The ML-estimated band-gap energy of La₆O₄BrAs₃ at room temperature is 1.3 electron volts.

// Ti₅Pt₃: ML-estimated φ is 3.29 eV

Input parameters for CsCdCClO3: ML-estimated band gap energy = 4.68 eV

Similarly, the ML-estimated lattice constant c of FeTb₆As₂ (P6̄2m) is 4.174 ångströms.

If I recall correctly, Nb₃Sc₃Ba₆Sb₂Se₂₁ has an ML-estimated band gap of 1.29 electronvolts.

Here we consider Ba₄SeS₃, which has an ML-estimated direct gap of 2.86 eV.

The ML-estimated bandgap of Pr₃B₂P₅ lies near 0.46 eV.

% Cu₃B₇S₁₃Br: ML-estimated thermal conductivity = 3.6 W/(m K)

The ML-estimated band-gap energy of Tm₀.₉₅Sm₀.₀₅FeO₃ at room temperature is 2.01 eV.

Hi all, just a reminder that the ML-estimated Hill shear modulus of SrFeTe3 is 17.8 GPa.

ML-estimated polycrystalline bulk modulus [KPO₂N₂H₄] = 21.8 GPa

The room-temperature ML-estimated formation energy of Sr3Ga8Ni6Sn3 comes to -0.43 eV/atom.